Estimated by a model fitted to DFT

formula, theory, remark, interfacial work of separation [J/m^2]
film of orthorhombic CaTiO₃(100) on orthorhombic InOF(101), ML-r2SCAN+rVV10, -, 1.41
Cmcm Pd3Te2(021) on P-6m2 TaN(10-11), ML-r2SCAN+rVV10, -, 3.44
P63/mmc AlTi4N3(0001) on R-3m RbLuS2(0001), ML-r2SCAN+rVV10, this method failed a lab check: work of separation, 0.38
film of SiO₂(001) [P4₃2₁2] on tetragonal BiOCl(001), ML-r2SCAN+rVV10, -, 1.05
film of cubic PdCu₃(110) on orthorhombic BaI₂(100), ML-r2SCAN+rVV10, this method failed a lab check: work of separation, 0.81
film of orthorhombic Cu₂SnTe₃(121) on cubic K₂O(110), ML-r2SCAN+rVV10, this method failed a lab check: work of separation, 1.15
P63/mmc Lu(0001) on F-43m CdS(100), ML-r2SCAN+rVV10, this method failed a lab check: work of separation, 2.74
AgMg(110) on top of HfC(001), ML-r2SCAN+rVV10, "this method has passed no lab check, and failed one on pairs that react", 1.69
film of orthorhombic TiGe₂(111) on hexagonal CdS(112̄0), ML-r2SCAN+rVV10, this method failed a lab check: work of separation, 0.5
Im-3m Mo(100) on Fm-3m YSe(100), ML-r2SCAN+rVV10, -, 2.13
film of tetragonal SrGa₄(103) on trigonal SrZn₂As₂(101̄1), ML-r2SCAN+rVV10, this method failed a lab check: work of separation, 1.02
La(111) on top of BaWO₄(101), ML-r2SCAN+rVV10, this method failed a lab check: a work of adhesion's change between two substrates, 0.86